A fitted model's guesses for possibly hypothetical materials (not simulated directly):

Calculations on NiMg$_{24}$Cd$_7$O$_{32}$ in No. 221 with ML-r2SCAN yield a predicted band gap of 1.9 eV.

With ML-r2SCAN and r2SCAN+rVV10, we obtain for Mo$_3$Te$_2$Se$_4$ in No. 187 a high-frequency dielectric constant ε$_∞$ of 14.

Calculations on a neutral Ga vacancy in Zr16Rh17Ga15 in I-43m (Ga-rich) with ML-r2SCAN yield a formation energy E$_f$ of 2.7 eV.

Calculations on 1L α-In$_2$Se$_3$ (tetrahedral In down)/Pb (110) with ML-r2SCAN+rVV10 yield an unrelaxed work of separation W$_{sep}$ of 0.3 J/m².

Calculations on interstitial Bi in LaBiSe$_3$ in No. 63 with ML-HSE06 (remark: further charges may be stable) yield a (+/0) charge transition level above the VBM of 1.3 eV.

Calculations on amorphous Si$_{43}$Sb$_3$Se$_{54}$ with ML-r2SCAN (remark: a learned potential made the glass) yield a static relative permittivity ε$_r$ of 8.

With ML-r2SCAN with HSE06 band edges, we obtain for interstitial Na in BiCuW2O8 in P-1 (in the growth that favours it most) (remark: further charges may be stable) an energy of defect formation with the Fermi level at the gap centre of 1.7 eV.

Calculations on Li$_{18}$Cd$_{11}$Sn$_9$SbHS$_{39}$ in No. 1 with ML-HSE06 yield a predicted band gap of 2.4 eV.

With ML-r2SCAN, we obtain for Zn2NbOsO6 in C2/m (at 300 K) a lattice thermal conductivity without isotope scattering of 5 W/m-K.

With ML-r2SCAN, we obtain for HfZr4O6 in C2/m a formation enthalpy of -3.0 eV per atom.

With ML-r2SCAN, we obtain for the (010) surface of Te2P2S6 in P21/c (from the bulk band edges) a valence band maximum below the vacuum level of 5.8 eV.

With ML-r2SCAN, we obtain for Hf$_3$V$_2$MoB$_{12}$ in No. 191 a formation enthalpy of -0.8 eV per atom.

Calculations on Mn$_4$AuAlC$_2$ in No. 187 with ML-r2SCAN yield a formation enthalpy of -0.1 eV per atom.

With ML-r2SCAN with HSE06 band edges, we obtain for a N dopant on a S site in La$_3$AsS$_3$ in No. 161 (remark: further charges may be stable) an acceptor ionization energy (0/−) of 0.1 eV.

With ML-r2SCAN, we obtain for Ga6MoO12 in R3 an isotropic average of the lattice thermal conductivity tensor at 300 K without isotopic disorder (phonon Boltzmann equation, r2SCAN meta-GGA) of 3.1 W/m-K.

With ML-r2SCAN+rVV10 with HSE06 band edges, we obtain for a face-centered cubic Ag (100)/rhombohedral Bi$_2$Te$_2$Se (0001) Schottky contact (remark: this method failed a lab check) an n-type Schottky barrier height of -0.9 eV.